Estimates, from a fitted model

For each compound: ML-estimated band gap [eV]; ML-estimated elastic modulus [GPa]; ML-estimated enthalpy of formation from the elements [eV/atom]; ML-estimated atomic volume [Å³ per atom]; ML-estimated highest phonon frequency [cm^-1]
ZnLiKSe2 = 2.96 46 -1.24 23.3 368